Estimated by a model fitted to DFT

According to ML-predicted HSE06, a Sc_Al substitution beside P at an O site in alpha-Al2O3 (R-3c) has a binding energy (positive if they attract) (P_O(-1) + Sc_Al(0) → P_O–Sc_Al(-1)) of 0.23 eV.
At the ML-estimated HSE06 level, a nearest-neighbor pair of Zr substituting for Si and Zn replacing a Si atom in β-Si3N4 shows a fixed-charge binding energy for Zn_Si(-2) + Zr_Si(-1) → Zn_Si–Zr_Si(-3) of -0.94 eV.
According to estimated HSE06, substitutional F on the C site and one C atom in an interstitial position on neighbouring sites in diamond (C) (remark: shallow levels aren't counted) has a transition level above valence band (+2/+1) of 0.07 eV.
At the surrogate HSE06 level, a complex of As at a Mo site and Y at a Mo site in bulk 2H-MoS2 shows a binding energy of the pair in charge state -3 of -0.36 eV.
At the estimated HSE06 level, Sr substituting for Si beside substitutional Cd on the Si sublattice in α-quartz SiO2 (remark: shallow levels aren't counted) shows a ε(-3/-4) referenced to the valence band edge of 4.64 eV.
At the estimated HSE06 level, Y on Ga's site next to interstitial C in zinc-blende GaP (F-43m) shows a binding energy (positive if they attract) (Y_Ga(0) + C_i(+1) → Y_Ga–C_i(+1)) of 0.45 eV.
At the ML-predicted HSE06 hybrid DFT level, a pair made of interstitial vanadium and a Hf self-interstitial in m-hafnium oxide (remark: shallow levels aren't counted) shows a transition level above valence band (+7/+6) of 1.75 eV.
At the ML-predicted r2SCAN level, Ta_i with charge +2 in germanium shows a migration barrier of 1.57 eV.